Crystal  Symmetry  Case  Functional  Result
triclinic Pt12InSn3  P-1  (110) slab  ML-RPBE  adsorption energy of N by RPBE 1.04 eV
monoclinic Zr14Ti7SiP2O49  P21/c  (100) slab  ML-r²SCAN  ionization potential 7.26 eV
triclinic SnH15C15N4O4F4  P1  -  ML-HSE  estimated band gap 3.46 eV
tetragonal RbLiIrCl6  P-42m  -  ML-r²SCAN+rVV10  electron effective mass 10.9 m_e